Estimated by a model fitted to DFT

ML-estimated HSE06 predicts that beryllium on the aluminum site beside an Ag_Al substitution in rhombohedral LaAlO3 (remark: shallow levels aren't counted) has a transition level above valence band (+2/+1) of 0.18 eV.
ML-predicted HSE06 predicts that a complex of aluminum in place of one silicon atom and fluorine replacing a carbon atom in 4H-SiC (remark: shallow levels aren't counted) has a ε(+2/0) − E_V of 1.56 eV.